Values estimated by a neural network for possibly hypothetical materials (not simulated directly).

Task: estimate the ML-r2SCAN with HSE06 band edges result for a Ba self-interstitial (Ba_i) in BaLiSb (space group Pnma) (remark: further charges may be stable).
Answer: (0/1+) CTL above the VBM 1.0 eV

Q: What does ML-r2SCAN+rVV10 with HSE06 band edges give for Ca on As's site in Ca4SnAs4 (space group P21) (remark: further charges may be stable)?
A: The (0/1+) CTL above the VBM is 0.9 eV.

Q: What does ML-DFT-HSE06 give for F replacing O (F_O) in ZnGa2O4 (space group Imma) (remark: further charges may be stable)?
A: The (0/1+) CTL above the VBM is 3.4 eV.

Q: What does ML-r2SCAN+rVV10 with HSE06 band edges give for S on In's site in Ag2InBS4 (space group Pm) (remark: further charges may be stable)?
A: The (0/1+) CTL above the VBM is 0.2 eV.

Q: What does ML-PBE0 give for V on Al's site in Al2O3 (space group R-3c) (remark: further charges may be stable)?
A: The (0/1+) CTL above the VBM is 2.8 eV.

Task: estimate the ML-DFT-HSE06 result for N replacing O (N_O) in Ba2ZnO3 (space group C2/c) (remark: further charges may be stable).
Answer: (0/1+) CTL above the VBM 0.9 eV

Task: estimate the ML-DFT-HSE06 result for a Na self-interstitial (Na_i) in NaVO3 (space group R3c) (remark: further charges may be stable).
Answer: (0/1+) CTL above the VBM 2.9 eV

Task: estimate the ML-DFT-HSE06 result for S replacing P (S_P) in Mg2SnGeP4 (space group I-4) (remark: further charges may be stable).
Answer: (0/1+) CTL above the VBM 1.5 eV

Q: What does ML-r2SCAN with HSE06 band edges give for La on Mg's site in Mg2NiO4 (space group Cmmm) (remark: further charges may be stable)?
A: The (0/1+) CTL above the VBM is 2.4 eV.

Q: What does ML-DFT-HSE06 give for F replacing O (F_O) in CaZrSi2O7 (space group C2) (remark: further charges may be stable)?
A: The (0/1+) CTL above the VBM is 5.3 eV.

Task: estimate the ML-r2SCAN with HSE06 band edges result for a S-on-Hg antisite (S_Hg) in CdHg2S3 (space group Cc) (remark: further charges may be stable).
Answer: (0/1+) CTL above the VBM 0.6 eV

Q: What does ML-DD-RSH-CAM give for interstitial Na in Na5TaO5 (space group C2/m) (remark: further charges may be stable)?
A: The (0/1+) CTL above the VBM is 6.1 eV.

Task: estimate the ML-DFT-HSE06 result for Cl on O's site in Ca2TiSnSi2O10 (space group P-1) (remark: further charges may be stable).
Answer: (0/1+) CTL above the VBM 4.0 eV

Q: What does ML-DFT-HSE06 give for interstitial O in Rb2Bi2(TeO3)3Br2 (space group Cm) (remark: further charges may be stable)?
A: The (0/1+) CTL above the VBM is 0.8 eV.

Q: What does ML-r2SCAN with HSE06 band edges give for As replacing O (As_O) in C2H3MnN9O (space group P2_1/c) (remark: further charges may be stable)?
A: The (0/1+) CTL above the VBM is 1.1 eV.

Q: What does ML-DD-RSH-CAM give for a Se vacancy (V_Se) in RbAsSe2 (space group Pbca) (remark: further charges may be stable)?
A: The (0/1+) CTL above the VBM is 1.0 eV.

Task: estimate the ML-r2SCAN+rVV10 with HSE06 band edges result for Co replacing Pd (Co_Pd) in PdSeO3 (space group C2/m) (remark: further charges may be stable).
Answer: (0/1+) CTL above the VBM 0.4 eV

Task: estimate the ML-DFT-HSE06 result for interstitial H in GaNbO4 (space group C2/m) (remark: further charges may be stable).
Answer: (0/1+) CTL above the VBM 4.1 eV

Q: What does ML-DFT-HSE06 give for C replacing B (C_B) in BiBSe3O9 (space group P2_1/c) (remark: further charges may be stable)?
A: The (0/1+) CTL above the VBM is 3.0 eV.

Task: estimate the ML-DD-RSH-CAM result for a Te-on-Se antisite (Te_Se) in Y2Cu6TeSe2S3 (space group Immm) (remark: further charges may be stable).
Answer: (0/1+) CTL above the VBM 0.0 eV

Q: What does ML-r2SCAN with HSE06 band edges give for a Sb vacancy (V_Sb) in CdSiSb2 (space group I-42d) (remark: further charges may be stable)?
A: The (0/1+) CTL above the VBM is 0.1 eV.

Q: What does ML-r2SCAN with HSE06 band edges give for Re replacing W (Re_W) in CdMn2WO6 (space group R3) (remark: further charges may be stable)?
A: The (0/1+) CTL above the VBM is 1.5 eV.

Task: estimate the ML-r2SCAN+rVV10 with HSE06 band edges result for Sb replacing Sn (Sb_Sn) in Zn2Sn2As3P (space group C2) (remark: further charges may be stable).
Answer: (0/1+) CTL above the VBM 0.9 eV

Q: What does ML-DD-RSH-CAM give for W replacing Nb (W_Nb) in LaNbS4 (space group Pnc2) (remark: further charges may be stable)?
A: The (0/1+) CTL above the VBM is 1.1 eV.